Machine-learning estimates, not calculations

At the ML-estimated HSE06 level, Mn on Al's site next to Nb on Al's site in wurtzite AlN [P63mc] (remark: shallow levels aren't counted) shows a transition level above valence band (+2/+1) of 1.17 eV.
At the ML-predicted HSE06 level, Fe migration by the interstitial mechanism in TiO2 [P42/mnm] (rutile, charge 0) shows a migration barrier of 0.63 eV.